Estimates for ideal, clean interfaces

{"compound": "hexagonal Tc (10-11) with a hexagonal HfB₂ (10-11) overlayer", "method": "ML-r²SCAN+rVV10", "W_sep [J/m²]": 5.23}
{"compound": "Amm2 BaTiO3(100) on Fd-3m ZnAl2O4(100)", "method": "ML-r²SCAN+rVV10", "W_sep [J/m²]": 2.4}
{"compound": "rhombohedral Sb₂TeSe₂ (0001) with a γ′-Cu₃Al (001) overlayer", "method": "ML-r²SCAN+rVV10", "remark": "this method failed a lab check: work of separation", "W_sep [J/m²]": 0.76}
{"compound": "α-Pt₂Si (101) with a β′-TaRu (111) overlayer", "method": "ML-r²SCAN+rVV10", "W_sep [J/m²]": 3.78}
{"compound": "rhombohedral MgPSe₃ (0001) with a 1T-PdTe₂ (0001) overlayer", "method": "ML-r²SCAN+rVV10", "remark": "this method failed a lab check: work of separation", "W_sep [J/m²]": 0.24}
{"compound": "cubic LaRh₂ (110) with a tetragonal TiAl₃ (112) overlayer", "method": "ML-r²SCAN+rVV10", "W_sep [J/m²]": 3.52}
{"compound": "tetragonal AlGaAs₂ (100) [zincblende (110)] with a cubic K₂SiF₆ (110) overlayer", "method": "ML-r²SCAN+rVV10", "W_sep [J/m²]": 0.45}
{"compound": "cubic RuS₂ (100) with a tetragonal ZnSnP₂ (100) overlayer", "method": "ML-r²SCAN+rVV10", "W_sep [J/m²]": 1.25}
{"compound": "orthorhombic Sb₂Se₃ (100) with a fcc Al (100) overlayer", "method": "ML-r²SCAN+rVV10", "remark": "this method failed a lab check: work of separation", "W_sep [J/m²]": 0.72}
{"compound": "Pm-3m HoTl(111) on Fm-3m YB12(111)", "method": "ML-r²SCAN+rVV10", "W_sep [J/m²]": 3.7}
{"compound": "rhombohedral NaInSe₂ (10-14) with a monoclinic ZnAs₂ (100) overlayer", "method": "ML-r²SCAN+rVV10", "W_sep [J/m²]": 0.4}
{"compound": "cubic LaMg₂ (100) with a β′-TaRu (110) overlayer", "method": "ML-r²SCAN+rVV10", "W_sep [J/m²]": 2.74}